Estimated by a model fitted to DFT

compound, space group, system, theory, remark, result
Si2N2O, Cmc21, Mg on Si's site next to interstitial O, estimated HSE06, shallow levels aren't counted, charge-state transition level (2−/4−) referenced to the VBM 4.14 eV
alpha-quartz SiO₂, P3₂21, boron-vacancy pair (B_Si–V_Si), estimated HSE06, shallow levels aren't counted, charge-state transition level (+/0) referenced to the VBM 0.7 eV
baddeleyite-type HfO₂, -, rhenium-silicon pair (Re_Hf–Si_O), ML-predicted HSE06, shallow levels aren't counted, acceptor ionization energy (0/−) 3.37 eV
fluorite CeO₂, -, silicon-tungsten pair (Si_O–W_Ce), ML-predicted HSE06, shallow levels aren't counted, charge-state transition level (4+/2+) referenced to the VBM 1.94 eV